| Formula | Space group | Functional | Spin polarization of the current [%] |
|---|---|---|---|
| orthorhombic Mn14VFe14Sn2Mo | Cmmm, No. 65 | ML-r2SCAN | 37 |
| monoclinic La8Ni2Ru | C2/m, No. 12 | ML-r2SCAN | 3 |
| monoclinic Hf2Cr3Mg | C2/m, No. 12 | ML-r2SCAN | 11 |
| tetragonal Ni15CoSn4 | P4/mmm, No. 123 | ML-r2SCAN | 43 |
| HfMnInGaPd3Pt6 | P3 | ML-r2SCAN | 11 |
| tetragonal Cu2CdGaS4 | I-4, No. 82 | ML-r2SCAN | -40 |
| cubic NbCrIrNi | F-43m, No. 216 | ML-r2SCAN | -8 |
| tetragonal Pd3Ir2 | P4/mmm, No. 123 | ML-r2SCAN | -2 |